Estimated by a model fitted to DFT

compound	space group	system	theory	remark	result
3C-SiC	-	Sc interstitial carrying total charge +3	surrogate r2SCAN	-	migration energy 2.87 eV
monoclinic HfO2	P21/c	C occupying one O site next to a single Li atom replacing Hf	surrogate HSE06	-	fixed-charge binding energy (q = -2) 1.74 eV
θ-Al2O3	-	nearest-neighbor pair of a Co atom at an interstitial site and Zn substituting for Al	ML-HSE06	-	binding energy (positive if they attract) (Zn_Al(-1) + Co_i(-1) → Zn_Al–Co_i(-2)) 0.11 eV
wurtzite GaN	P63mc	V_Ga-N_i pair	surrogate HSE06	shallow levels aren't counted	ε(-1/-2) referenced to the valence band edge 2.63 eV